Surrogate-model predictions

Calculations on WB2 (0001) [P63/mmc] grown on TlF (100) [Pbcm] with ML-predicted r2SCAN+rVV10 (remark: this method failed a lab check: work of separation) yield an ideal work of separation of 0.87 J/m^2.
With ML-predicted r2SCAN+rVV10, we obtain for Fm-3m VN(100) on Fm-3m BaO(100) (remark: this method failed a lab check: work of separation) an ideal work of separation of 0.85 J/m^2.
Calculations on PdCoO2 (0001) [R-3m] grown on Pt3Ge2 (001) [Pnma] with ML-predicted r2SCAN+rVV10 yield an ideal work of separation of 3.44 J/m^2.
Calculations on Nb3Al2C (110) [P4132] grown on Rh (111) [Fm-3m] with ML-predicted r2SCAN+rVV10 yield an ideal work of separation of 4.97 J/m^2.
Calculations on Cu2CdGeSe4 (001) [I-42m] grown on BaZrO3 (100) [Pm-3m] with ML-predicted r2SCAN+rVV10 yield an ideal work of separation of 0.84 J/m^2.
Calculations on ScAlCO (01-12) [R-3m] grown on YVO4 (110) [I41/amd] with ML-predicted r2SCAN+rVV10 yield an ideal work of separation of 0.93 J/m^2.
Calculations on I4/mmm ZrAl3(101) on Fm-3m CaS(100) with ML-predicted r2SCAN+rVV10 (remark: this method failed a lab check: work of separation) yield an ideal work of separation of 0.77 J/m^2.
Calculations on C2/c Pd5B2(100) on Pnma Ir2Si(010) with ML-predicted r2SCAN+rVV10 yield an ideal work of separation of 3.62 J/m^2.
With ML-predicted r2SCAN+rVV10, we obtain for V3B4 (001) [Immm] grown on Pd3Sn (111) [Pm-3m] an ideal work of separation of 3.88 J/m^2.
Calculations on InSe (0001) [P-6m2] grown on Ba2PCl (0001) [R-3m] with ML-predicted r2SCAN+rVV10 yield an ideal work of separation of 0.17 J/m^2.
With ML-predicted r2SCAN+rVV10, we obtain for Tc (0001) [P63/mmc] grown on Al (100) [Fm-3m] an ideal work of separation of 4.23 J/m^2.
With ML-predicted r2SCAN+rVV10, we obtain for Cmcm SrSn(111) on P-3m1 CaZn2As2(10-11) (remark: this method failed a lab check: work of separation) an ideal work of separation of 0.68 J/m^2.